Estimates, from a fitted model

Columns: ML-estimated θ_D [K]; ML-estimated energy of formation [eV atom⁻¹]; ML-estimated hardness H [gigapascals]
Cr0.68Ru0.32 is 466 0.03 5.8
CaP2Cd10 (P42/nnm) is 191 -0.20 2.07
Dy2SnH21C25 is 264 0.02 1.96
Dy9S2 is 205 -0.79 1.73
CrAs2 is 431 -0.22 7.1
Yb2ScAl9Cu2Si4 is 417 -0.44 5.8
Na2Cd3As3 is 219 -0.38 1.47
Rb2PdBi2 is 120 -0.45 1.20
NaNd2Fe2Ni4As6 is 286 -0.68 4.96
Zr0.05Hf2.95Ni is 223 -0.29 5.9
SrGa0.3Al0.7Si is 324 -0.48 4.21
HfNiB is 422 -0.74 17.2
NbPd2B2 is 391 -0.51 11.7
K0.9Li0.1Co2As2 is 257 -0.40 4.03
Re7Sn3 is 251 0.15 6.8
Ti3V2NiO is 468 -1.02 8.9